Surrogate-model predictions

Within ML-predicted r2SCAN, W(Ga) diffusing via V(Ga) [-2] in GaN (P63mc) (wurtzite) is found to have a migration barrier of 2.6 eV.